amorphous Te0.63Al0.32La0.05Ox was studied in ML-r²SCAN+rVV10 (remark: a learned potential made the glass), where its energy of formation ΔEf equals -1.81 eV/atom. CaNd2InAg2Au2 (No. 160) was studied in ML-DFT (r2SCAN) (remark: 4f levels left out), where its estimated band-gap energy equals 0.00 eV. Within ML-r²SCAN+rVV10, Mn24Co13Te24Rh2 (No. 38) is found to have a rigidity modulus of 28.1 GPa. Within ML-DFT (r2SCAN), amorphous SiO2/HfO2 with a mixed-oxide dipole layer (50% B, 50% Nb) (remark: a learned potential made the glass; this method failed a lab check; the HfO2 is largely crystalline) is found to have a ΔVT of -0.192 V.